Calculated results with some random noise added

| Crystal | Space group | Case | Theory | Remark | Result |
|---|---|---|---|---|---|
| diamond-cubic silicon | Fd-3m, #227 | Zrᵢ migration, 1+ charge state, unpaired electrons: 3 | approximate r2SCAN meta-GGA | If the spin changes on the way, to 1 unpaired electrons, the barrier in r2SCAN could be as low as 2.15 eV; If the spin changes on the way, to 1 unpaired electrons, the barrier in HSE06 could be as low as 2.20 eV | E_mig for 3D diffusion 2.54 eV |
| molybdenite (molybdenum disulfide) | P6₃/mmc, #194 | defect pair of a Ti-on-Mo substitution and a N-on-S substitution | approximate HSE06 hybrid DFT | N_S–Ti_Mo(-3) may not be converged; at or just beyond a band edge in HSE06 | charge-state transition level (2-/3-) referenced to the VBM 1.89 eV |
| baddeleyite-type hafnium oxide | - | S-on-O substitution | approximate HSE06 hybrid DFT | - | charge-state transition level (0/-) referenced to the VBM 6.26 eV |
| BAs | F-43m | Mg migration by the interstitial mechanism, zinc-blende, charge +2 | approximate r2SCAN meta-GGA | - | E_mig for 3D diffusion 1.78 eV |